At the ML-r²SCAN+rVV10 level, amorphous As54Si46 oxide (remark: a learned potential made the glass) shows a material density of 3.22 g/cm3.
According to ML-DFT (r2SCAN), the a-SiO2/a-HfO2 interface with La–Li oxide interlayer (cation ratio 50:50) (remark: a learned potential made the glass; this method failed a lab check; the HfO2 is largely crystalline) has a threshold voltage shift of -0.793 V.
At the ML-r²SCAN with HSE06's shift level, non-crystalline hafnium boron aluminum oxide (Hf0.79B0.12Al0.09O1.895) (remark: a learned potential made the glass; this method failed a lab check) shows an estimated Tauc gap energy E_T of 5.58 eV.
At the ML-r²SCAN+rVV10 level, non-crystalline B0.602C0.241N0.157:H (17 at.% H, ρ = 2.468 g/cm³) (remark: a learned potential made the glass) shows an E_form of -0.03 eV/atom.
At the ML-r²SCAN+rVV10 level, a (10-11)-oriented hexagonal TiOsAs surface (P-62m) shows a vacuum work function of 4.17 eV.
According to an ML model of a learned potential, non-crystalline silicon scandium yttrium oxide (Si0.89Sc0.07Y0.04O1.945) has a mass density ρ_m of 2.34 g/cm3.
At the ML-HSE06 + spin-orbit coupling level, the interface of GaSb0.75As0.25 with In0.375Al0.625As0.4375Sb0.5625 (substrate: AlSb(001)) (remark: this method failed a lab check) shows a valence band offset E_v(GaAs0.25Sb0.75) − E_v(In0.375Al0.625As0.4375Sb0.5625) of 0.45 eV.
According to ML-HSE06 + spin-orbit coupling, Si0.34375Ge0.65625/Si0.65625Ge0.34375 on GaAs(110) (remark: this method failed a lab check) has a valence band offset E_v(Si0.34375Ge0.65625) − E_v(Si0.65625Ge0.34375) of 0.18 eV.
According to ML-DFT (r2SCAN), the neutral point defect V_Au in orthorhombic Y6Pd2Au (Immm) (Au-rich) has a ΔE_f of 2.70 eV.
According to ML-r²SCAN+rVV10 with HSE06 band edges, the Mo(110)/ML GeSe junction (remark: this method failed a lab check) has an electron barrier height of 0.96 eV.
At the ML-r²SCAN+rVV10 level, monoclinic Ba4PdBi2Sb2 (C2/m) shows a compression modulus of 31.3 GPa.
According to ML-hybrid DFT (HSE06), the (011) face of triclinic HfTiO4 (hafnium titanate) (P-1) (from the bulk band edges) has an ionisation energy of 8.17 eV.
According to ML-DFT (r2SCAN), a (001)-oriented tetragonal Sr3Ag2In surface (P4/mmm) has a γ_surf of 0.66 J/m².
According to an ML model of a dielectric-dependent hybrid + spin-orbit coupling, the interface of β-Al0.75In0.5Ga0.75O3 with β-Ga1.75In0.25O3 (substrate: β-Al0.75In0.5Ga0.75O3(010)) (remark: this method failed a lab check) has a conduction band offset E_c(β-In0.25Ga1.75O3) − E_c(β-Al0.75In0.5Ga0.75O3) of -0.23 eV.
According to ML-DFT (r2SCAN), tetragonal SrAgOF (P4/nmm) has an ε_∞ of 3.87.
According to ML-DFT (r2SCAN), orthorhombic Li2La6Mg2O19 (C222) has an α_V/3 at 300 K of 13.1 ppm/K.